Approximate values from a learned model for known or invented materials (not simulated directly).

compound, space group, case, functional, remark, result
non-crystalline Si0.41La0.41Sr0.18O1.62, -, -, ML-r2SCAN meta-GGA, a learned potential made the glass, estimated band gap Eg including band-tail states 4.4 eV
cubic HgCd3Te4, "P-43m, No. 215", vanadium substitutional on Hg, ML-HSE06 hybrid DFT, further charges may be stable, (0/+1) level relative to the valence band maximum 0.5 eV
In3(PO4)2, I-43d, "Cl on O's site, in the growth that favours it most", ML-r2SCAN with HSE06 band edges, further charges may be stable, defect formation energy at mid-gap 1.5 eV
monoclinic MnGa5Ni8Au, "C2/m, No. 12", -, ML-r2SCAN meta-GGA, -, rigidity modulus 54 GPa
non-crystalline La0.42Nb0.37Al0.21O1.87, -, -, ML-r2SCAN meta-GGA, a learned potential made the glass, εs 20
amorphous Se67Al21Hf12 oxide, -, -, ML-r2SCAN with HSE06's shift, a learned potential made the glass; this method failed a lab check, estimated optical band gap Eg from the Tauc plot 4.7 eV
Ba2Ag2Au, C2/m, (11-1) surface, ML-r2SCAN meta-GGA, -, surface formation energy 0.5 J m⁻²
trigonal Na2Hf2Ti2O9, "P-3c1, No. 165", "neutral vacant O site, O-rich regime", ML-r2SCANh, -, E_f 6.2 eV
Hg0.6875Cd0.3125S/Hg0.0625Mg0.9375S0.8125Te0.1875 on InP(001), -, -, ML-HSE06 with spin–orbit coupling, this method failed a lab check, conduction band lineup (Hg0.0625Mg0.9375S0.8125Te0.1875 measured from Hg0.6875Cd0.3125S) 1.7 eV
trigonal Mg6Ir2Pt, "P-3m1, No. 164", -, ML-r2SCAN meta-GGA, -, formation energy -0.5 eV per atom
monoclinic AgNiTe4(10-3) surface, "P2/m, No. 10", -, ML-r2SCAN+rVV10, -, surface formation energy 0.5 J m⁻²
C4H4BrCsN2O3, P21/c, -, ML-r2SCAN+rVV10, -, average electron effective mass 9 mₑ